Machine-learning estimates, not calculations

Within estimated r²SCAN+rVV10, rhombohedral RbTbS2(10-14)/tetragonal LaCuOSe(100) is found to have a work of separation of 1 J/m^2. the interface between Ce(001) and BaWO4(101) (scheelite type) was studied in estimated r²SCAN+rVV10 (remark: this method failed a lab check: a work of adhesion's change between two substrates), where its work of separation equals 0.8 J/m^2. Within estimated r²SCAN+rVV10, cubic YPt3(100)/tetragonal CaWO4(001) (remark: this method failed a lab check: work of separation) is found to have a work of separation of 1.1 J/m^2. Within estimated r²SCAN+rVV10, orthorhombic Cr3C(010)/trigonal CaSb2O6(10-11) (remark: this method failed a lab check: work of separation) is found to have a work of separation of 3.6 J/m^2.